Estimates, from a fitted model

# ML-estimated highest phonon frequency [cm⁻¹]; ML-estimated volume per atom [Å³]
In2Te2Se: 215 33.5
NdCo3(BO3)4: 1335 9.55
ScZnGeSb3: 253 25.3
SiGe26H31: 1804 16.33
TiMn2Ru2O7: 685 10.96
La2Ir2O7: 647 12.71
Ag8Ba4Se14Sn3: 241 27.8
Zr6GaC4: 615 15.14
Zn3Ga2Si3O12: 990 9.90
CsRb2ScAs6: 312 31.2
CaIr0.89Pt0.11O3: 678 11.43
Si2NiCl2: 531 19.79
NiAgS2O8: 1203 12.05
Ce3Si7Mn7: 409 16.72
Ti2V: 283 16.26
La3Al2HO8: 1367 11.84
Rb2ZnInF7: 534 15.74
NbB12: 1078 7.60
Ge0.7Sn0.3: 274 25.9
SmS2: 368 21.0
TeRuCoO6: 769 10.86
Mn2AgBiSe6: 226 23.4
SmTeBr [P3m1]: 172 34.0
Ti0.0606Zr0.9498Hf0.0097Si0.9709P0.0073O4: 1017 10.88